Predictions of a model fitted to DFT for known or invented materials

We ran ML-r2SCAN meta-GGA on hexagonal elpasolite Cs2F6GaNa (T = 300 K) and found that its median phonon lifetime (heat-carrying modes) is 9.7 ps. We ran ML-r2SCAN meta-GGA on monoclinic Ca3O6Zr in P21/m (T = 300 K) and found that its median phonon lifetime (heat-carrying modes) is 4.2 ps. We ran ML-r2SCAN+U on monoclinic Al4BiO12Ra3 in C2 (T = 300 K) and found that its median phonon lifetime (heat-carrying modes) is 12.3 ps. When orthorhombic AgNaO in Cmcm (T = 300 K) is calculated with ML-r2SCAN+rVV10, the median phonon lifetime (heat-carrying modes) is 9.2 ps. We ran ML-r2SCAN+rVV10 on orthorhombic KO12Pb5Sc in Pnma (T = 300 K) and found that its median phonon lifetime (heat-carrying modes) is 9.0 ps. We ran ML-r2SCAN+rVV10 on Rb2ZrLu2S6 in P-3 (at 300 K) and found that its median phonon lifetime (heat-carrying modes) is 13.1 ps. When orthorhombic AlMn3O24Sc2V6 in Imm2 (T = 300 K) is calculated with ML-r2SCAN+U, the median phonon lifetime (heat-carrying modes) is 4.4 ps. We ran ML-r2SCAN+U on triclinic Ba4CrCsS in P-1 (T = 300 K) and found that its median phonon lifetime (heat-carrying modes) is 11.1 ps. We ran ML-r2SCAN+rVV10 on Ba5Te4S in Immm (at 300 K) and found that its median phonon lifetime (heat-carrying modes) is 15.4 ps. We ran ML-r2SCAN+rVV10 on orthorhombic BiFS in Pnma (T = 300 K) and found that its median phonon lifetime (heat-carrying modes) is 4.6 ps. When CdNb2O6 in Cm (at 300 K) is calculated with ML-r2SCAN meta-GGA, the median phonon lifetime (heat-carrying modes) is 1.82 ps. We ran ML-r2SCAN+rVV10 on monoclinic Cl6CuIr in C2 (T = 300 K) and found that its median phonon lifetime (heat-carrying modes) is 11.2 ps. We ran ML-r2SCAN meta-GGA on monoclinic Gd2O5Sn in P21/c (T = 300 K) and found that its median phonon lifetime (heat-carrying modes) is 5.7 ps. When orthorhombic IO12Sr5V3 in Pnma (T = 300 K) is calculated with ML-r2SCAN meta-GGA, the median phonon lifetime (heat-carrying modes) is 4.3 ps. We ran ML-r2SCAN meta-GGA on rhombohedral Ga6MoO12 in R-3 (T = 300 K) and found that its median phonon lifetime (heat-carrying modes) is 2.60 ps. When Heusler CrGeRu2 (T = 300 K) is calculated with ML-r2SCAN meta-GGA, the median phonon lifetime (heat-carrying modes) is 11.8 ps. We ran ML-r2SCAN meta-GGA on rhombohedral BaO24V6Zr4 in R-3 (T = 300 K) and found that its median phonon lifetime (heat-carrying modes) is 1.03 ps. We ran ML-r2SCAN meta-GGA on orthorhombic Ac2CaO4 in Pnma (T = 300 K) and found that its median phonon lifetime (heat-carrying modes) is 3.91 ps. We ran ML-r2SCAN meta-GGA on monoclinic LaLi11Nb11O35 in Cm (T = 300 K) and found that its median phonon lifetime (heat-carrying modes) is 4.7 ps. We ran ML-r2SCAN meta-GGA on rhombohedral AlCaMgO6Sb in R3 (T = 300 K) and found that its median phonon lifetime (heat-carrying modes) is 12.3 ps. When tetragonal ordered Mg0.75Cd0.25Sc2Se4 in P-4m2 (T = 300 K) is calculated with ML-r2SCAN+rVV10, the median phonon lifetime (heat-carrying modes) is 37.3 ps. We ran ML-r2SCAN+U on orthorhombic nickel orthotitanate in Pnma (T = 300 K) and found that its median phonon lifetime (heat-carrying modes) is 14.4 ps. When rhombohedral AlGeO5ScSeSn in R-3m (T = 300 K) is calculated with ML-r2SCAN meta-GGA, the median phonon lifetime (heat-carrying modes) is 5.0 ps. We ran ML-r2SCAN+rVV10 on monoclinic S5SiSr2Zn in Cc (T = 300 K) and found that its median phonon lifetime (heat-carrying modes) is 7.1 ps.